# Surrogate-model predictions for known or invented materials

[ML-r2SCAN+rVV10] Ni5Sb (F-43m, no. 216): shear modulus = 68 GPa
[ML-r²SCAN] Ba2CaUS6 (P21/c): optical dielectric constant calculated with r2SCAN = 5.95
[ML-r2SCAN with HSE06 band edges] scandium niobate (ScNbO4) (P2/c, no. 13), fluorine substitutional on oxygen, in the growth environment that most promotes this defect (remark: further charges may be stable): defect formation energy E^f for a mid-gap Fermi level = -0.85 eV
[ML-r2SCAN+rVV10] amorphous Ti58Hf36Ba6 oxide (remark: a learned potential made the glass): volumetric mass density = 6.08 g/cm³
[ML-r²SCAN] La2Y3Mg18Ru2Au15 (C2/m): estimated band gap = 0.00 eV
[ML-r2SCAN+rVV10] Ba37.5P7.1O55.4 glass (remark: a learned potential made the glass): ΔEf = -2.95 eV per atom
[ML-r²SCAN] Be15CoO16 (Cm, no. 8), (201) surface: ionization potential = 4.97 eV
[ML-GGA-PBEsol] Sc2Re2S3 (P63/mmc, no. 194), (10-12) surface: surface energy per unit area = 1.14 J m⁻²